# Machine-learning estimates for real and hypothetical materials (not simulated directly)

Within ML-r2SCAN+rVV10 with HSE06 band edges, cadmium telluride (110) with a silicon(110) overlayer, fit 3 is found to have a valence offset (film less substrate) of 0.67 eV.
Within ML-r2SCAN with HSE06 band edges, a Vac_Ca center in orthorhombic calcium metaniobate (Pbam) (optimal growth conditions for forming the defect) (remark: further charges may be stable) is found to have a formation energy with Fermi level in mid gap of 1.64 eV.
monoclinic Sc5TaN4 (P2/c) was studied in ML-DFT (PBEsol), where its bulk modulus equals 164 GPa.
trigonal silicon nitride (10-10) with a rhombohedral alumina(01-12) overlayer was studied in ML-r2SCAN+rVV10 with HSE06 band edges, where its valence offset (film less substrate) equals -2.34 eV.
orthorhombic YOsB4 (Pbam) was studied in ML-r2SCAN meta-GGA, where its bulk modulus equals 243 GPa.
Within ML-r2SCAN+rVV10, amorphous Y0.89Zr0.06Al0.05Ox (remark: a learned potential made the glass) is found to have a density of 5.06 g/cm³.
Within ML-r2SCAN meta-GGA, tetragonal Sr2Ca6Ag3IrN3 (P4/mmm) is found to have a shear modulus of 32.3 GPa.
Within ML-r2SCAN+rVV10, a (110)-oriented surface of orthorhombic ThBe6B15POs2C16 (Cmmm) is found to have a work function of 4.41 eV.
trigonal Sc6SeS5 (P-3m1) was studied in ML-HSE06 hybrid DFT, where its predicted band gap equals 0.00 eV.
Within ML-r2SCAN+rVV10, a neutral Vac_Se center in monoclinic Sr4SiSe2 (Cc) (under selenium-rich conditions) is found to have a formation energy of 4.90 eV.
Ba2PbIrO6 (R-3) was studied in ML-PBEsol+U (remark: without LO-TO splitting), where its highest zone-center phonon equals 661 cm-1.
A (001)-oriented surface of monoclinic CsAgTe3 (C2/c) (from the bulk band edges) was studied in ML-HSE06 hybrid DFT, where its ionization potential equals 4.15 eV.
Within ML-r2SCAN+rVV10 with HSE06 band edges, the zirconium silicate (101)–thallium(0001) interface is found to have an electron barrier of 2.65 eV.
Within ML-PBEsol+U, monoclinic Ag5Cl2F3 (C2/m) (remark: without LO-TO splitting) is found to have a highest zone-center phonon of 294 cm-1.
trigonal neodymium oxyselenide (P-3m1) was studied in ML-r2SCAN meta-GGA, where its electronic permittivity by r2SCAN equals 5.24.
Within ML-r2SCAN meta-GGA, a neutral Vac_Cd center in trigonal CdBe3O4 (P3m1) (under cadmium-rich conditions) is found to have a formation energy of 2.76 eV.
Within ML-r2SCAN meta-GGA, a (10-10)-oriented surface of trigonal Dy3Sc3Ga2Pt4 (P31m) is found to have a surface energy of 1.42 J/m2.
amorphous Se0.57As0.36Si0.07 was studied in an ML model of a learned potential, where its density equals 3.98 g/cm³.
the Al0.25Ga0.75As0.9375P0.0625/AlGaAs (Al content 93.75%) interface, (001) orientation, at the in-plane lattice constant of GaAs0.9375P0.0625 was studied in ML-HSE06 with spin–orbit coupling (remark: this method failed a lab check), where its hole barrier from the first layer into the second equals 0.38 eV.
Within ML-r2SCAN meta-GGA, iodine in gold at 650 K is found to have a free energy of segregation to grain boundaries of -0.68 eV.
Within ML-r2SCAN meta-GGA, monoclinic RbTl2ScF6 (P2_1/c) is found to have an electron effective mass of 0.80 m_e.
Within ML-DFT (PBEsol), Pm3TlC (Pm-3m) is found to have a shear modulus of 55 GPa.
Within ML-r2SCAN meta-GGA, a (100)-oriented surface of monoclinic LaMg3Ga (P2_1/m) is found to have an adsorption energy of H by r2SCAN of -0.63 eV.
Be0.9Ta0.1O1.15 on gallium nitride was studied in ML-r2SCAN with hybrid band edges (remark: a learned potential made the glass; this method failed a lab check), where its electron barrier equals 2.55 eV.